Machine-learning estimates, not calculations

According to surrogate r²SCAN+rVV10, P63/mmc Ti(0001) on P-3m1 HfTe2(0001) has a work of separation (WoS) of 1.74 J/m2. According to surrogate r²SCAN+rVV10, Fm-3m Ir(100) on Pnma BaCl2(100) (remark: this method failed a lab check: work of separation) has a work of separation (WoS) of 0.8 J/m2. At the surrogate r²SCAN+rVV10 level, RbSmO2(10-14) (R-3m) with a HfRu(100) (Pm-3m) overlayer (remark: this method failed a lab check: work of separation) shows a work of separation (WoS) of 1.45 J/m2. According to surrogate r²SCAN+rVV10, Th2N2Te(101) (I4/mmm) with an YCuO2(10-10) (P6_3/mmc) overlayer has a work of separation (WoS) of 0.97 J/m2. According to surrogate r²SCAN+rVV10, a Be(0001)/NiGe(210) stack (remark: this method has passed no lab check, and failed one on pairs that react) has an interfacial cleavage energy of 2.66 J/m2. At the surrogate r²SCAN+rVV10 level, BaMoO4(101) (I4_1/a) with a HoHg(110) (Pm-3m) overlayer (remark: this method failed a lab check: work of separation) shows a work of separation (WoS) of 1.37 J/m2. At the surrogate r²SCAN+rVV10 level, SnSe(010) (Cmcm) with a TbMg(110) (Pm-3m) overlayer (remark: this method failed a lab check: work of separation) shows a work of separation (WoS) of 1.56 J/m2. According to surrogate r²SCAN+rVV10, I4/mcm Ta2Si(211) on P4/mmm TiAl(001) has a work of separation (WoS) of 4.75 J/m2. At the surrogate r²SCAN+rVV10 level, GaS(0001) (P6_3/mmc) with a CoGe2(110) (Cmce) overlayer (remark: this method failed a lab check: work of separation) shows a work of separation (WoS) of 0.64 J/m2. At the surrogate r²SCAN+rVV10 level, BeF2(10-10) (P3_121) with an YAg(111) (Pm-3m) overlayer (remark: this method failed a lab check: work of separation) shows a work of separation (WoS) of 1.24 J/m2. According to surrogate r²SCAN+rVV10, Sr4P2O(001) (I4/mmm) with a LiO(10-12) (P6_3/mmc) overlayer has a work of separation (WoS) of 1.34 J/m2. At the surrogate r²SCAN+rVV10 level, P42/mnm RuO2(100) on P63/mmc Nb2GaC(0001) shows a work of separation (WoS) of 4.97 J/m2. At the surrogate r²SCAN+rVV10 level, BaPdS2(010) (Cmcm) with a NbRu(110) (P4/mmm) overlayer (remark: this method failed a lab check: work of separation) shows a work of separation (WoS) of 2.34 J/m2. At the surrogate r²SCAN+rVV10 level, Cmcm HfSi2(010) on C2/m Y2Si2O7(110) (remark: this method failed a lab check: work of separation) shows a work of separation (WoS) of 1.27 J/m2. According to surrogate r²SCAN+rVV10, TaN(10-11) (P-6m2) with a TiW(111) (Fd-3m) [bcc (111)] overlayer has a work of separation (WoS) of 4.87 J/m2. At the surrogate r²SCAN+rVV10 level, a Mo(110)/O-terminated PtCoO2(01−11) stack (remark: this method has passed no lab check, and failed one on pairs that react) shows an interfacial cleavage energy of 3.81 J/m2. At the surrogate r²SCAN+rVV10 level, F-43m GaN(110) on P-3m1 CaI2(0001) shows a work of separation (WoS) of 0.24 J/m2. According to surrogate r²SCAN+rVV10, LaNi2(100) (Fd-3m) with a MoO2(100) (P4_2/mnm) overlayer has a work of separation (WoS) of 2.8 J/m2. According to surrogate r²SCAN+rVV10, P4/mmm CoPt(001) on I-42m Cu2ZnGeSe4(001) (remark: this method failed a lab check: work of separation) has a work of separation (WoS) of 2.34 J/m2. According to surrogate r²SCAN+rVV10, Ag3PSe4(010) (Pmn2_1) with a MgAu(111) (Pm-3m) overlayer (remark: this method failed a lab check: work of separation) has a work of separation (WoS) of 1.25 J/m2. According to surrogate r²SCAN+rVV10, C2/m NbTe2(20-1) on P21/m TaS3(10-1) has a work of separation (WoS) of 0.27 J/m2. According to surrogate r²SCAN+rVV10, LaMg3(100) (Fm-3m) with a WC(10-10) (P-6m2) overlayer has a work of separation (WoS) of 3.16 J/m2. At the surrogate r²SCAN+rVV10 level, V3Sb(110) (Pm-3n) with a VH2(111) (Fm-3m) overlayer shows a work of separation (WoS) of 4.01 J/m2. At the surrogate r²SCAN+rVV10 level, Ti3B4(001) (Immm) with a TiB2(0001) (P6/mmm) overlayer shows a work of separation (WoS) of 4.65 J/m2.